Surrogate-model predictions (not simulated directly).

Q: What does ML-r2SCAN meta-GGA give for Cr3Si on α-Ga2O3(11-20)?
A: The interface energy E_int is 0.4 J m-2.

Task: estimate the ML-r2SCAN meta-GGA result for the CuAl/InAlP2(001) contact.
Answer: interface energy E_int 0.9 J m-2